Estimates, from a fitted model

ML-estimated band gap [eV]:
BaCsO4P | 6.89
Tl2Zn0.09Hg2.91Te4 | 0.85
Cs2ZnGe2.95Sn0.05Te8 | 1.05
Mg0.43Zn0.57O | 4.24
Li2MnSn3Te8 | 0.42
LiBaLaSe3 | 2.69
CsTb2NiS4 | 1.15
Ca2Ge2O10SnTi | 3.67
P21/c KZnSb3C3S3 | 2.11
NaO12Ta3Te2 | 4.09
CaNClO3 | 4.34
CsCe1.95La0.05Br7 | 3.53
OSeZr | 2.30
Gd3.8Sm0.2Si2S3O7 | 3.73
Ce2CsO8S3Sc | 2.97
BaCuO3Sc | 3.30
Na3.75Li1.25SbO5 | 3.95
B2Ba3O6 | 5.45
Bi2Cl9Rb3 | 3.02
GaCuBr4 | 3.47
AgS2Sc | 2.07
Ge0.79Sn0.21Bi2Te4 | 0.21
Sr2FeBi4N3O17 | 2.36
Si0.95C0.05O2 | 8.53